Surrogate-model predictions

- Na (100)/ScGe (001) interface: estimated r²SCAN+rVV10 interfacial work of separation 0.79 J m⁻²
- I4/mmm NbGa3(001) on Pm-3m NbO(100): estimated r²SCAN+rVV10 interfacial work of separation 3.5 J m⁻²
- Fm-3m AcH2(111) on R-3c Zr3O(0001): estimated r²SCAN+rVV10 interfacial work of separation 1.92 J m⁻²
- ZrSi<sub>2</sub> (010)/SrSb<sub>2</sub>O<sub>6</sub> (10-12) interface: estimated r²SCAN+rVV10 (remark: this method failed a lab check: work of separation) interfacial work of separation 2.79 J m⁻²
- Nb<sub>5</sub>Si<sub>3</sub> (100)/Zr (10-10) interface: estimated r²SCAN+rVV10 interfacial work of separation 3.93 J m⁻²
- cubic CdS (110)/Bi<sub>2</sub>O<sub>2</sub>Te (103) interface: estimated r²SCAN+rVV10 interfacial work of separation 0.6 J m⁻²
- CdSnAs<sub>2</sub> (101)/TiO<sub>2</sub> (100) [P4<sub>2</sub>/mnm] interface: estimated r²SCAN+rVV10 interfacial work of separation 0.35 J m⁻²
- Pnma Ir2Si(001) on Fm-3m InTe(111): estimated r²SCAN+rVV10 interfacial work of separation 2.19 J m⁻²